# Surrogate-model predictions for known or invented materials

formula	symmetry	system	functional	remark	result
Zn3Si5C2N6	I-43m	(110) surface plane, from the bulk band edges	ML-r2SCAN	-	ionization potential 6.4 eV
Ba3AlCrO6	P-1	neutral O vacancy, O-rich	ML-r2SCAN+U	-	defect formation energy 5.7 eV
ordered Na0.75Li0.25CuH3	R-3m	-	ML-r2SCAN	-	predicted band gap 0.0 eV
P63/mmc Ti2AlC(0001) on Cmcm Ta3N5(023)	-	-	ML-r2SCAN+rVV10 with HSE06 band edges	this method failed a lab check	electron barrier 0.1 eV
MnGa2MoO8	P1	(01-1) surface, from the bulk band edges	ML-r2SCAN+U	-	ionization potential 7.9 eV
CeAs2O6F2	P-3m1	(10-12) surface plane, from the bulk band edges	ML-r2SCAN+rVV10	-	ionization potential 8.6 eV
TiSi on top of c-BN(001)	-	-	ML-r2SCAN with HSE06 band edges	this method failed a lab check	electron barrier 3.2 eV
a-HfSiO4 covered by Pb, with 2 interfacial O atoms per nm²	-	-	ML-r2SCAN	a learned potential made the glass; this method failed a lab check	effective work function 4.7 eV
amorphous Ta51Nb33La16 oxide	-	-	ML-r2SCAN+rVV10	a learned potential made the glass	formation energy -3.1 eV/atom
junction between AlSb0.8125As0.1875 and In0.125Al0.125Ga0.75Sb, pseudomorphic on InAs(110)	-	-	ML-HSE06 with spin–orbit coupling	this method failed a lab check	electron barrier from the first layer into the second -0.3 eV
amorphous Al0.48Hf0.27Si0.25O1.76	-	-	ML-r2SCAN with HSE06's shift	a learned potential made the glass; this method failed a lab check	predicted Tauc gap 6.0 eV
K3Ba2Ag12Pd18Se14	R-3m	neutral vacancy on the Se sublattice (VSe), in the selenium-rich limit	ML-r2SCAN	-	defect formation energy 2.5 eV
MnAl2SbPbO7	R3m	neutral vacancy on the O sublattice (VO), in the oxygen-rich limit	ML-r2SCAN	-	defect formation energy 4.4 eV
ScMn2ZnN	P4/mmm	-	ML-r2SCAN	-	plasma frequency 2.7 eV
AgIn2AsS2	I-4m2	-	ML-r2SCANh	-	predicted band gap 0.8 eV
amorphous Ga44Zn37Si10In9 oxide	-	-	ML-r2SCAN+rVV10	a learned potential made the glass	Young's modulus 97 GPa